According to ML-r2SCAN+rVV10 with HSE06 band edges, the Pt₃Sn(111)/ScN(001) (rock salt structure) interface has a barrier height Φ_Bn of 0.08 eV. According to ML-r2SCAN+rVV10 with HSE06 band edges, the Tl(0001)/MoO₃(100) (molybdite structure) interface has a barrier height Φ_Bn of 0.43 eV. At the ML-r2SCAN+rVV10 with HSE06 band edges level, Al3Sc(111) on ZrO2(001) (tetragonal zirconia structure) shows a barrier height Φ_Bn of 0.97 eV. According to ML-r2SCAN+rVV10 with HSE06 band edges, the CuZn(110)/LiF(001) (rock salt structure) interface has a barrier height Φ_Bn of 6.29 eV. According to ML-r2SCAN+rVV10 with HSE06 band edges, the Ag(111)/AlN(112̄0) (wurtzite structure) interface has a barrier height Φ_Bn of 3.01 eV. According to ML-r2SCAN+rVV10 with HSE06 band edges, the Ir(001)/LaGaO₃(120) (orthorhombic perovskite structure) interface has a barrier height Φ_Bn of 2.82 eV. At the ML-r2SCAN+rVV10 with HSE06 band edges level, the Sc(0001)/GeO₂(100) (rutile structure) interface shows a barrier height Φ_Bn of 0.16 eV. At the ML-r2SCAN+rVV10 with HSE06 band edges level, the TiAl(101)/YF₃(010) (β-YF3 structure) interface shows a barrier height Φ_Bn of 3.13 eV. According to ML-r2SCAN+rVV10 with HSE06 band edges, Ti(0001) on Hf-ended SrHfO3(010) (orthorhombic perovskite structure) has a barrier height Φ_Bn of 1.45 eV. According to ML-r2SCAN+rVV10 with HSE06 band edges, the Hf(0001)/AlF₃(112̄0) (rhombohedral trifluoride structure) interface has a barrier height Φ_Bn of 2.99 eV. According to ML-r2SCAN+rVV10 with HSE06 band edges, the Ir(111)/ZnF₂(100) (rutile structure) interface has a barrier height Φ_Bn of 2.29 eV. At the ML-r2SCAN+rVV10 with HSE06 band edges level, the Co(0001)/BaF₂(110) (fluorite structure) interface shows a barrier height Φ_Bn of 3.56 eV.